According to ML-r2SCAN, Al2FeV (space group P4/mmm, #123) has an interband ε2 (2 eV) of 22.2.